Estimates, from a fitted model

# ML-estimated formation enthalpy [eV/atom]; ML-estimated thermal conductivity [W/(m K)]; ML-estimated bulk modulus [gigapascals]; ML-estimated highest phonon frequency [cm⁻¹]; ML-estimated average atomic volume [Å³]
CrBr$_4$: -0.86 1.18 13.9 300 28.2
CdHN: 0.05 7.5 58 2100 12.44
MgCdSe$_2$: -1.08 3.71 52 290 27.0
NdHoPt5: -0.96 20.8 167 210 18.02
Cu$_2$Pt (#191): -0.12 173 188 240 12.95
AgIO2F2: -0.85 0.429 27.4 710 15.74
Ti$_2$FeOs: -0.49 61 226 290 13.93
CaO$_2$ (calcium dioxide): -2.26 5.5 109 900 12.15
Ba$_4$Sm$_5$: -0.05 4.03 16.1 110 46.1
Sm$_4$W$_3$O$_{12}$: -2.99 3.27 163 720 12.83
Y$_{13}$Nd: -0.07 9.6 40.4 150 33.1
LiLuO$_2$: -3.23 6.0 110 620 12.25
La$_5$Te$_3$: -1.30 3.67 52 140 32.7
SBr$_4$ (sulfur tetrabromide): -0.13 0.98 8.6 410 32.7
Bi$_2$Pb$_2$O$_7$: -1.11 1.70 133 630 14.48
Tm$_2$CoS$_4$: -1.77 2.00 77 350 21.4